Task: estimate the ML-r2SCAN meta-GGA result for a dilute P impurity in fcc rhodium.
Answer: enthalpy of solution from the pure element -0.63 eV